Output of a DFT surrogate for known or invented materials:

ML-HSE06 + SOC gives the In0.25Al0.75N/Al0.125Ga0.875N heterojunction (substrate: In0.25Al0.75N(10−10)) (remark: this method failed a lab check) a valence-band edge of the first layer above that of the second layer of -0.15 eV.
ML-HSE06 + SOC predicts that the In0.1875Ga0.8125As/In0.3125Al0.4375Ga0.25As0.625P0.375 heterojunction (substrate: GaAs(110)) (remark: this method failed a lab check) has a valence-band edge of the first layer above that of the second layer of 0.42 eV.
ML-HSE06 + SOC gives the In0.8125Al0.1875As0.5P0.5/In0.0625Ga0.9375As heterojunction (substrate: GaAs0.8125Sb0.1875(110)) (remark: this method failed a lab check) a valence-band edge of the first layer above that of the second layer of -0.16 eV.
ML-HSE06 + SOC predicts that the Al0.125Ga0.875As0.5P0.5/ZnS heterojunction (substrate: ZnTe(001)) (remark: this method failed a lab check) has a valence-band edge of the first layer above that of the second layer of 1.00 eV.